Output of a DFT surrogate for materials that may not exist (not first-principles results)

[ML-DFT (r2SCAN)] Ca7Sn16ReO32 (Cm): F_vib(298 K) = 25 meV per atom
[ML-DFT (r2SCAN)] VRuBaO6 (P312): F_vib(298 K) = 35 meV per atom
[ML-DFT (r2SCAN)] In2Ti2N (P-3m1): F_vib(298 K) = 0 meV per atom
[ML-DFT (r2SCAN)] Pt2ScSi (Cmcm): F_vib(298 K) = -17 meV per atom
[ML-DFT (r2SCAN)] Sr2GdC2O6F3 (Pbcn): F_vib(298 K) = 53 meV per atom
[ML-DFT (r2SCAN)] SrBa3Si4O12 (C2/m): F_vib(298 K) = 47 meV per atom
[ML-r2SCAN+rVV10] Rb4ZnTe5 (C2/c): F_vib(298 K) = -83 meV per atom
[ML-DFT (r2SCAN)] dilithium sulfide (Li2S) (Pnma): F_vib(298 K) = 22 meV per atom
[ML-r2SCAN+U] VO5Se (Pnma): F_vib(298 K) = 54 meV per atom
[ML-r2SCAN+rVV10] N4H8F2NpO3 (C2/c): F_vib(298 K) = 176 meV per atom
[ML-r2SCAN+rVV10] Li2Te2O5 (P21/c): F_vib(298 K) = 36 meV per atom
[ML-DFT (r2SCAN)] TiEuS3 (Pnma): F_vib(298 K) = -13 meV per atom